Machine-learning estimates for possibly hypothetical materials

We ran ML-DFT-r2SCAN on Zr2Be3PtF18 (space group P-1) and found that its estimated band gap is 2.9 eV.
We ran ML-r2SCAN+rVV10 on Sn7Se4S10 (space group Ibam) and found that its estimated band gap is 0.9 eV.
We ran ML-r2SCAN+rVV10 with HSE06 band edges on R-3 MgPSe3(0001) on Fm-3m MgO(100) and found that its valence offset (film less substrate) is -0.3 eV.
When a neutral missing Te atom in IrPbSbTeSeS (space group P2_1) (Te-rich limit) is calculated with ML-r2SCAN+rVV10, the defect formation energy is 2.6 eV.